Machine-learning estimates, not calculations

We ran surrogate DFT-HSE06 on Cu in an interstitial position paired with the O vacancy in m-hafnium oxide and found that its binding energy of the complex for V_O⁺² + Cuᵢ⁺² → (V_O–Cuᵢ)⁺⁴ (> 0 is attractive) is -0.62 eV.